Predictions of a model fitted to DFT for known or invented materials (not calculations):

Q: What does ML-HSE06 with spin–orbit coupling give for the junction between GaSb and Si₀.₀₆₂₅Ge₀.₈₇₅Sn₀.₀₆₂₅ grown on ZnS₀.₃₇₅Te₀.₆₂₅(110) (remark: this method failed a lab check)?
A: The VBM of the first layer relative to the second layer is 0.26 eV.

Task: estimate the ML-HSE06 with spin–orbit coupling result for the junction between CdₓMg₁₋ₓS (x = 0.25) and InP grown on GaP(110) (remark: this method failed a lab check).
Answer: VBM of the first layer relative to the second layer -1.93 eV

Q: What does ML-HSE06 with spin–orbit coupling give for the junction between InAs and InAs₁₋ₓPₓ (x = 0.1875) grown on In₀.₄₉Ga₀.₅₁As(110) (remark: this method failed a lab check)?
A: The VBM of the first layer relative to the second layer is 0.10 eV.

Q: What does ML-HSE06 with spin–orbit coupling give for the junction between AlₓGa₁₋ₓN (x = 0.4375) and InₓAl₁₋ₓN (x = 0.3125) grown on GaN(101̄0) (remark: this method failed a lab check)?
A: The VBM of the first layer relative to the second layer is -0.18 eV.

Task: estimate the ML-HSE06 with spin–orbit coupling result for the junction between InₓGa₁₋ₓSb (x = 0.5) and AlAs₁₋ₓSbₓ (x = 0.8125) grown on InAs₀.₅₆₂₅P₀.₄₃₇₅(001) (remark: this method failed a lab check).
Answer: VBM of the first layer relative to the second layer 0.76 eV

Q: What does ML-HSE06 with spin–orbit coupling give for the junction between GaAs and Al₀.₇₅Ga₀.₂₅As₀.₉₃₇₅Sb₀.₀₆₂₅ grown on GaAs(001) (remark: this method failed a lab check)?
A: The VBM of the first layer relative to the second layer is 0.28 eV.

Q: What does ML-HSE06 with spin–orbit coupling give for the junction between In₀.₃₇₅Ga₀.₆₂₅As₀.₃₇₅Sb₀.₆₂₅ and InₓAl₁₋ₓAs (x = 0.4375) grown on InP(001) (remark: this method failed a lab check)?
A: The VBM of the first layer relative to the second layer is 0.97 eV.

Q: What does ML-HSE06 with spin–orbit coupling give for Si0.125Ge0.875/Si0.0625Ge0.8125Sn0.125 on In0.375Al0.625As(001) (remark: this method failed a lab check)?
A: The VBM of the first layer relative to the second layer is -0.04 eV.

Q: What does ML-HSE06 with spin–orbit coupling give for the junction between AlₓGa₁₋ₓN (x = 0.0625) and InₓAl₁₋ₓN (x = 0.3125) grown on In₀.₀₆₂₅Ga₀.₉₃₇₅N(0001) (remark: this method failed a lab check)?
A: The VBM of the first layer relative to the second layer is 0.00 eV.

Q: What does ML-HSE06 with spin–orbit coupling give for the junction between InₓAl₁₋ₓP (x = 0.8125) and AlₓGa₁₋ₓAs (x = 0.625) grown on In₀.₉₃₇₅Ga₀.₀₆₂₅P(110) (remark: this method failed a lab check)?
A: The VBM of the first layer relative to the second layer is -0.33 eV.

Task: estimate the ML-HSE06 with spin–orbit coupling result for the junction between InAs and GaAs grown on InP(001) (remark: this method failed a lab check).
Answer: VBM of the first layer relative to the second layer -0.01 eV

Task: estimate the ML-HSE06 with spin–orbit coupling result for the junction between InₓGa₁₋ₓAs (x = 0.9375) and In₀.₁₈₇₅Al₀.₈₁₂₅As₀.₇₅Sb₀.₂₅ grown on GaSb(001) (remark: this method failed a lab check).
Answer: VBM of the first layer relative to the second layer 0.00 eV

Task: estimate the ML-HSE06 with spin–orbit coupling result for the junction between InₓGa₁₋ₓSb (x = 0.5) and In₀.₇₅Al₀.₂₅As₀.₂₅P₀.₇₅ grown on InP(001) (remark: this method failed a lab check).
Answer: VBM of the first layer relative to the second layer 1.42 eV

Task: estimate the ML-HSE06 with spin–orbit coupling result for the junction between Zn₀.₁₂₅Cd₀.₆₈₇₅Mg₀.₁₈₇₅S and AlₓGa₁₋ₓAs (x = 0.5) grown on InP(001) (remark: this method failed a lab check).
Answer: VBM of the first layer relative to the second layer -1.44 eV

Q: What does ML-HSE06 with spin–orbit coupling give for the junction between Al₀.₅₆₂₅Ga₀.₄₃₇₅As₀.₉₃₇₅Sb₀.₀₆₂₅ and InAs₁₋ₓPₓ (x = 0.625) grown on InP(001) (remark: this method failed a lab check)?
A: The VBM of the first layer relative to the second layer is 0.13 eV.

Task: estimate the ML-HSE06 with spin–orbit coupling result for the junction between Si₁₋ₓGeₓ (x = 0.78125) and Si₁₋ₓGeₓ (x = 0.34375) grown on Si₀.₇₅Ge₀.₂₅(001) (remark: this method failed a lab check).
Answer: VBM of the first layer relative to the second layer 0.46 eV

Task: estimate the ML-HSE06 with spin–orbit coupling result for GaSb/CdS0.5625Se0.4375 on Zn0.625Cd0.375Se(001) (remark: this method failed a lab check).
Answer: VBM of the first layer relative to the second layer 1.88 eV

Task: estimate the ML-HSE06 with spin–orbit coupling result for Si0.03125Ge0.96875/Si0.6875Ge0.3125 on Ge(001) (remark: this method failed a lab check).
Answer: VBM of the first layer relative to the second layer 0.35 eV

Task: estimate the ML-HSE06 with spin–orbit coupling result for the junction between CdSe₁₋ₓTeₓ (x = 0.5) and MgTe grown on In₀.₈₇₅Al₀.₁₂₅As(001) (remark: this method failed a lab check).
Answer: VBM of the first layer relative to the second layer 0.33 eV

Q: What does ML-HSE06 with spin–orbit coupling give for the junction between InₓGa₁₋ₓAs (x = 0.5) and InₓAl₁₋ₓAs (x = 0.625) grown on AlAs₀.₂₅Sb₀.₇₅(001) (remark: this method failed a lab check)?
A: The VBM of the first layer relative to the second layer is 0.24 eV.

Task: estimate the ML-HSE06 with spin–orbit coupling result for the junction between HgₓMg₁₋ₓS (x = 0.5) and Ge grown on Si₀.₅Ge₀.₅(110) (remark: this method failed a lab check).
Answer: VBM of the first layer relative to the second layer -1.80 eV

Task: estimate the ML-HSE06 with spin–orbit coupling result for the junction between InₓGa₁₋ₓSb (x = 0.125) and In₀.₅Al₀.₅As₀.₉₃₇₅P₀.₀₆₂₅ grown on GaAs₀.₅₆₂₅Sb₀.₄₃₇₅(001) (remark: this method failed a lab check).
Answer: VBM of the first layer relative to the second layer 1.26 eV

Q: What does ML-HSE06 with spin–orbit coupling give for In0.375Al0.625As0.8125P0.1875/In0.1875Al0.8125As on InP(001) (remark: this method failed a lab check)?
A: The VBM of the first layer relative to the second layer is 0.01 eV.

Q: What does ML-HSE06 with spin–orbit coupling give for the junction between In₀.₁₂₅Al₀.₅₆₂₅Ga₀.₃₁₂₅N and In₀.₂₅Al₀.₃₇₅Ga₀.₃₇₅N grown on GaN(0001) (remark: this method failed a lab check)?
A: The VBM of the first layer relative to the second layer is -0.25 eV.